{"formula": "La2Ge3N4", "sg": "P-421m", "case": "(001) surface", "xc": "ML-r²SCAN", "ionization energy [eV]": 4.24}
{"formula": "monoclinic SrZrO3(100) slab", "sg": "C2/m", "xc": "ML-r²SCAN+rVV10", "ionization energy [eV]": 5.20}
{"formula": "cubic Mg6SnO8(100) slab", "sg": "P4_332", "xc": "ML-r²SCAN", "ionization energy [eV]": 5.56}
{"formula": "monoclinic RbLiPbSe2(010) slab", "sg": "C2/m", "xc": "ML-r²SCAN+rVV10", "ionization energy [eV]": 4.28}
{"formula": "Li3LaY2Se6", "sg": "C2/m", "case": "(110) surface", "xc": "ML-r²SCAN+rVV10", "ionization energy [eV]": 5.38}
{"formula": "AlGeTe3", "sg": "P-31m", "case": "(0001) surface", "xc": "ML-r²SCAN+rVV10", "ionization energy [eV]": 5.60}
{"formula": "orthorhombic Mg3HgO4(011) slab", "sg": "Pmmn", "xc": "ML-r²SCAN+rVV10", "ionization energy [eV]": 5.47}
{"formula": "orthorhombic RbNdZnSe3(010) slab", "sg": "Cmcm", "xc": "ML-r²SCAN", "remark": "4f levels left out", "ionization energy [eV]": 3.61}
{"formula": "monoclinic SrSe2F10(10-1) slab", "sg": "C2/c", "xc": "ML-r²SCAN+rVV10", "ionization energy [eV]": 8.38}
{"formula": "orthorhombic YGaMoO6(120) slab", "sg": "P2_12_12_1", "xc": "ML-r²SCAN", "ionization energy [eV]": 7.05}
{"formula": "monoclinic B4GeO8(20-1) slab", "sg": "C2/m", "xc": "ML-r²SCAN", "ionization energy [eV]": 8.63}
{"formula": "orthorhombic K4Cu3O2(BO3)", "sg": "Pnma", "case": "(100) surface plane", "xc": "ML-r²SCAN+U", "ionization energy [eV]": 3.03}
{"formula": "AgRhP2O7", "sg": "P21/c", "case": "(110) surface", "xc": "ML-r²SCAN", "ionization energy [eV]": 6.19}
{"formula": "K2SnTe3", "sg": "Cmc21", "case": "(100) surface", "xc": "ML-r²SCAN", "ionization energy [eV]": 4.67}
{"formula": "monoclinic GeTe2O8(001) slab", "sg": "C2/c", "xc": "ML-r²SCAN", "ionization energy [eV]": 7.82}
{"formula": "monoclinic LiDyMg2Pd(PO4)2(SeO4)", "sg": "C2/c", "case": "(010) surface plane", "xc": "ML-r²SCAN+rVV10", "remark": "4f levels left out", "ionization energy [eV]": 5.93}
{"formula": "trigonal Na6AgSc14As7S14(10-10) slab", "sg": "P3_221", "xc": "ML-r²SCAN+rVV10", "ionization energy [eV]": 4.46}
{"formula": "triclinic PbAl2O4(-111) slab", "sg": "P1", "xc": "ML-r²SCAN+D4", "ionization energy [eV]": 6.01}
{"formula": "monoclinic LiGeAsS(010) slab", "sg": "Cc", "xc": "ML-r²SCAN", "ionization energy [eV]": 5.64}
{"formula": "NiPdI4", "sg": "P2/m", "case": "(001) surface", "xc": "ML-r²SCAN+U", "ionization energy [eV]": 5.79}
{"formula": "hexagonal Mn2GeO3(0001) slab", "sg": "P6_3/mmc", "xc": "ML-r²SCAN", "ionization energy [eV]": 4.56}
{"formula": "tetragonal ZnInAlS4(100) slab", "sg": "I-4", "xc": "ML-r²SCAN+rVV10", "ionization energy [eV]": 6.66}
{"formula": "monoclinic CaPr3NbGa6O17(010) slab", "sg": "C2", "xc": "ML-r²SCAN+rVV10", "remark": "4f levels left out", "ionization energy [eV]": 6.35}
{"formula": "TlGeSbS3", "sg": "P-1", "case": "(001) surface", "xc": "ML-r²SCAN", "ionization energy [eV]": 4.96}
{"formula": "orthorhombic Cu2GeSe3(100) slab", "sg": "Cmc2_1", "xc": "ML-r²SCAN+rVV10", "ionization energy [eV]": 4.95}
{"formula": "C8H12FN7O3", "sg": "P-1", "case": "(01-1) surface", "xc": "ML-r²SCAN+rVV10", "ionization energy [eV]": 6.04}
{"formula": "orthorhombic BaCa2O3(100) slab", "sg": "Pmmn", "xc": "ML-r²SCAN+rVV10", "ionization energy [eV]": 3.57}
{"formula": "MgHgSe2", "sg": "P-4m2", "case": "(001) surface", "xc": "ML-r²SCAN+rVV10", "ionization energy [eV]": 6.13}
{"formula": "NdMnO3", "sg": "P63cm", "case": "(11-20) surface", "xc": "ML-r²SCAN", "remark": "4f levels left out", "ionization energy [eV]": 4.75}
{"formula": "tetragonal GaAl4Sb5(120) slab", "sg": "I-4", "xc": "ML-r²SCAN+rVV10", "ionization energy [eV]": 5.02}
{"formula": "orthorhombic PrAsS(101) slab", "sg": "Pnma", "xc": "ML-r²SCAN+rVV10", "remark": "4f levels left out", "ionization energy [eV]": 4.27}
{"formula": "AgHgAsSe3", "sg": "P42/mcm", "case": "(100) surface", "xc": "ML-r²SCAN", "ionization energy [eV]": 5.37}